Q: What does ML-r2SCAN+rVV10 shifted to the HSE06 gap give for trigonal Cd$_{2}$TeBr$_{6}$ (P$\bar{3}$1m)?
A: The ordinary refractive index at 589 nm is 2.45.

Q: What does ML-r2SCAN+rVV10 shifted to the HSE06 gap give for tetragonal RbLiCeBr$_{6}$ (P$\bar{4}$2m)?
A: The ordinary refractive index at 589 nm is 2.02.

Task: estimate the ML-r2SCAN+rVV10 shifted to the HSE06 gap result for tetragonal Hg$_{2}$GeO$_{4}$ (I$\bar{4}$2m).
Answer: ordinary refractive index at 589 nm 2.25

Q: What does ML-r2SCAN shifted to the HSE06 gap + SOC give for rhombohedral Sb$_{2}$Se$_{2}$S (R3m)?
A: The ordinary refractive index at 589 nm is 5.25.

Task: estimate the ML-r2SCAN shifted to the HSE06 gap result for tetragonal LaSi$_{2}$NbO$_{8}$ (I$\bar{4}$m2).
Answer: ordinary refractive index at 589 nm 1.99

Q: What does ML-r2SCAN shifted to the HSE06 gap give for tetragonal Ba$_{3}$SrSnO$_{6}$ (I4)?
A: The ordinary refractive index at 589 nm is 1.96.

Task: estimate the ML-r2SCAN+rVV10 shifted to the HSE06 gap result for Rb2KSbS4 (I-42m).
Answer: ordinary refractive index at 589 nm 2.06

Q: What does ML-r2SCAN shifted to the HSE06 gap give for rhombohedral Mg$_{5}$Pb$_{3}$O$_{11}$ (R3)?
A: The ordinary refractive index at 589 nm is 2.21.

Task: estimate the ML-r2SCAN shifted to the HSE06 gap result for rhombohedral sulfur trioxide (SO$_{3}$) (R3c).
Answer: ordinary refractive index at 589 nm 1.58

Task: estimate the ML-r2SCAN+U shifted to the HSE06 gap result for rhombohedral NaIn2UBr6 (R3).
Answer: ordinary refractive index at 589 nm 2.05

Task: estimate the ML-r2SCAN shifted to the HSE06 gap result for tetragonal Hf$_{3}$AlAg$_{3}$Pb$_{3}$F$_{24}$ (I4/mmm).
Answer: ordinary refractive index at 589 nm 1.61

Task: estimate the ML-r2SCAN+U shifted to the HSE06 gap result for tetragonal CoVMoO$_{6}$ (P4$_{2}$nm).
Answer: ordinary refractive index at 589 nm 3.35

Q: What does ML-r2SCAN+rVV10 shifted to the HSE06 gap give for tetragonal KLiTcPbBr$_{10}$ (P4$_{2}$mc)?
A: The ordinary refractive index at 589 nm is 2.56.

Task: estimate the ML-r2SCAN shifted to the HSE06 gap result for hexagonal BaIn$_{12}$O$_{19}$ (P6$_{3}$mc).
Answer: ordinary refractive index at 589 nm 2.06

Task: estimate the ML-r2SCAN shifted to the HSE06 gap result for rhombohedral Hf$_{4}$Sn(VO$_{4}$)$_{6}$ (R$\bar{3}$).
Answer: ordinary refractive index at 589 nm 2.15

Q: What does ML-r2SCAN shifted to the HSE06 gap + SOC give for trigonal Sc$_{3}$TeBr$_{7}$ (P3m1)?
A: The ordinary refractive index at 589 nm is 2.38.

Task: estimate the ML-r2SCAN+rVV10 shifted to the HSE06 gap result for rhombohedral CsBiSe$_{2}$ (R$\bar{3}$m).
Answer: ordinary refractive index at 589 nm 3.67

Q: What does ML-r2SCAN+rVV10 shifted to the HSE06 gap give for rhombohedral ArSe$_{2}$ (R$\bar{3}$)?
A: The ordinary refractive index at 589 nm is 3.11.

Task: estimate the ML-r2SCAN shifted to the HSE06 gap result for RbInTe2O8 (P-6m2).
Answer: ordinary refractive index at 589 nm 1.81

Task: estimate the ML-r2SCAN+U+rVV10 shifted to the HSE06 gap result for rhombohedral Li$_{2}$Mn(O$_{2}$)$_{3}$ (R$\bar{3}$).
Answer: ordinary refractive index at 589 nm 2.37

Q: What does ML-r2SCAN shifted to the HSE06 gap give for rhombohedral LiSrB$_{9}$O$_{15}$ (R3c)?
A: The ordinary refractive index at 589 nm is 1.55.

Q: What does ML-r2SCAN shifted to the HSE06 gap give for trigonal ScAlTeO$_{6}$ (P$\bar{3}$1c)?
A: The ordinary refractive index at 589 nm is 1.92.

Task: estimate the ML-r2SCAN shifted to the HSE06 gap result for Sr2NiFeO3S (P4/nmm).
Answer: ordinary refractive index at 589 nm 2.54

Task: estimate the ML-r2SCAN shifted to the HSE06 gap result for hexagonal Ba$_{3}$ScGd$_{9}$O$_{18}$ (P6$_{3}$/m).
Answer: ordinary refractive index at 589 nm 2.00